Estimated by a model fitted to DFT

crystal & functional & work of separation per unit area [J/m2] \\
\hline
cubic LaMg2(110)/cubic Nb3Ge(110) & ML-r2SCAN+rVV10 & 2.7 \\